# Neural-network predictions

| Compound | Symmetry | Theory | ω<sub>p</sub>,min [eV] |
|---|---|---|---|
| Co<sub>4</sub>FeZn | Cmmm | ML-r²SCAN | 6.12 |
| Co<sub>2</sub>LaNP | Cmce | ML-r²SCAN | 1.81 |
| La<sub>2</sub>Mg<sub>12</sub>Rh<sub>16</sub>ScSr<sub>6</sub>Zr<sub>3</sub> | P4/nmm | ML-r²SCAN | 2.03 |
| tetragonal BaRhZr5 | P4/mmm, tetragonal | ML-r²SCAN | 2.22 |
| AsTiV | Pnma | ML-r²SCAN | 2.22 |
| CuPd<sub>3</sub>Pt<sub>4</sub> | C2/m | ML-r²SCAN | 4.18 |
| Mg3Ni6Bi4 | P31m | ML-r²SCAN+rVV10 | 2.75 |
| LaNb3B24 | P4/mmm | ML-r²SCAN | 4.22 |
| Y2Ni3IrGe4 | P-4m2 | ML-r²SCAN | 3.28 |
| Al<sub>6</sub>Cu<sub>8</sub>Hf<sub>3</sub>In<sub>4</sub>Ti<sub>3</sub> | R-3 | ML-r²SCAN | 1.57 |
| Ru<sub>5</sub>Ta<sub>4</sub>Zn | P4/mmm | ML-r²SCAN | 1.37 |
| Ag<sub>3</sub>Al<sub>7</sub>Au<sub>3</sub>In | P4/mmm | ML-r²SCAN | 5.76 |
| AgCuMn<sub>4</sub>Zn<sub>12</sub> | P6/mmm | ML-r²SCAN | 3.61 |
| AsNiTa<sub>2</sub> | Amm2 | ML-r²SCAN | 2.97 |
| Bi<sub>4</sub>Ca<sub>5</sub> | P2<sub>1</sub>/c | ML-r²SCAN | 0.81 |
| LaOPbSi | P4/nmm | ML-r²SCAN | 0.72 |
| Ge<sub>4</sub>Hf<sub>5</sub>Mo | P4/mmm | ML-r²SCAN | 2.44 |
| Ti3Mn3Zn3Si3Rh7 | Cmcm | ML-r²SCAN | 1.50 |
| Ge<sub>2</sub>RuZr<sub>2</sub> | C2/m | ML-r²SCAN | 2.15 |
| AgGe<sub>4</sub>Pt<sub>3</sub>Sr<sub>2</sub> | P-4m2 | ML-r²SCAN | 3.01 |
| PdW | Cm | ML-r²SCAN | 3.58 |
| Cu<sub>2</sub>La | P6/mmm | ML-r²SCAN | 4.60 |
| Rh<sub>2</sub>SbSi | Pmc2<sub>1</sub> | ML-r²SCAN | 2.53 |
| Ga<sub>4</sub>Rh<sub>3</sub> | P-1 | ML-r²SCAN | 2.81 |